AlN(0001) covered by V₂C by ML-r2SCAN with HSE06 band edges (remark: this method failed a lab check) -> electron barrier 2.3 eV
β-Ga₂O₃(100) covered by YAu by ML-r2SCAN with HSE06 band edges (remark: this method failed a lab check) -> electron barrier 0.0 eV
YCu2 on N-terminated diamond(001) by ML-r2SCAN with HSE06 band edges (remark: this method failed a lab check) -> electron barrier 3.5 eV
β-Ga₂O₃(2̄01) covered by ZrH by ML-r2SCAN with HSE06 band edges (remark: this method failed a lab check) -> electron barrier -0.2 eV
CdTe(110) covered by Ti₃Rh₅ by ML-r2SCAN with HSE06 band edges (remark: this method failed a lab check) -> electron barrier 0.1 eV
InAlP₂(001) covered by PtBi by ML-r2SCAN with HSE06 band edges (remark: this method failed a lab check) -> electron barrier 1.3 eV
GaAs(110) covered by ScPt₃ by ML-r2SCAN with HSE06 band edges (remark: this method failed a lab check) -> electron barrier 0.6 eV
Si(100) covered by ScB₂ by ML-r2SCAN with HSE06 band edges (remark: this method failed a lab check) -> electron barrier 0.3 eV
NiAl on AlGaAs2(001) by ML-r2SCAN with HSE06 band edges (remark: this method failed a lab check) -> electron barrier 0.9 eV
Ge(110) covered by V by ML-r2SCAN with HSE06 band edges (remark: this method failed a lab check) -> electron barrier 0.6 eV
Ga₂AsP(001) covered by NbB by ML-r2SCAN with HSE06 band edges (remark: this method failed a lab check) -> electron barrier 1.0 eV
InAlAs₂(001) covered by ErPt₂ by ML-r2SCAN with HSE06 band edges (remark: this method failed a lab check; 4f levels left out) -> electron barrier 0.4 eV
BAs(001) covered by YGe by ML-r2SCAN with HSE06 band edges (remark: this method failed a lab check) -> electron barrier 1.1 eV
AlN(0001) covered by MnCoSi by ML-r2SCAN with HSE06 band edges (remark: this method failed a lab check) -> electron barrier 2.4 eV
VIr3 on O-terminated diamond(001) by ML-r2SCAN with HSE06 band edges (remark: this method failed a lab check) -> electron barrier 3.3 eV
H-terminated diamond(111) covered by ZrNi₂Ga by ML-r2SCAN with HSE06 band edges (remark: this method failed a lab check) -> electron barrier 4.6 eV
ZnO(0001̄) covered by Ta₂AlC by ML-r2SCAN with HSE06 band edges (remark: this method failed a lab check) -> electron barrier 0.1 eV
AlGaN₂(0001̄) covered by Sc₃Si₅ by ML-r2SCAN with HSE06 band edges (remark: this method failed a lab check) -> electron barrier 1.2 eV
O-terminated diamond(100) covered by Ti₂N by ML-r2SCAN with HSE06 band edges (remark: this method failed a lab check) -> electron barrier 3.2 eV
SiGe(100) covered by YIr₂ by ML-r2SCAN with HSE06 band edges (remark: this method failed a lab check) -> electron barrier 0.6 eV
GaAs(100) covered by VGe₂ by ML-r2SCAN with HSE06 band edges (remark: this method failed a lab check) -> electron barrier 0.7 eV
BP(110) covered by TaIr by ML-r2SCAN with HSE06 band edges (remark: this method failed a lab check) -> electron barrier 1.3 eV
β-Ga₂O₃(2̄01) covered by MoB by ML-r2SCAN with HSE06 band edges (remark: this method failed a lab check) -> electron barrier 0.1 eV
AlGaN₂(0001) covered by NbH₂ by ML-r2SCAN with HSE06 band edges (remark: this method failed a lab check) -> electron barrier 1.9 eV
YPd3 on c-BN(001) by ML-r2SCAN with HSE06 band edges (remark: this method failed a lab check) -> electron barrier 3.7 eV
Si(100) covered by NbB₂ by ML-r2SCAN with HSE06 band edges (remark: this method failed a lab check) -> electron barrier 0.4 eV
GaAs(110) covered by RhSi by ML-r2SCAN with HSE06 band edges (remark: this method failed a lab check) -> electron barrier 0.7 eV
Ge(100) covered by ScB₁₂ by ML-r2SCAN with HSE06 band edges (remark: this method failed a lab check) -> electron barrier 0.5 eV
TaPd2 on AlGaN2(0001) by ML-r2SCAN with HSE06 band edges (remark: this method failed a lab check) -> electron barrier 1.4 eV
AlGaN₂(0001̄) covered by Rh₂P by ML-r2SCAN with HSE06 band edges (remark: this method failed a lab check) -> electron barrier 2.3 eV
Si(110) covered by ScB₁₂, with Pt segregation by ML-r2SCAN with HSE06 band edges (remark: this method failed a lab check) -> electron barrier 0.6 eV
O-terminated diamond(110) covered by ZrGa₂ by ML-r2SCAN with HSE06 band edges (remark: this method failed a lab check) -> electron barrier 3.6 eV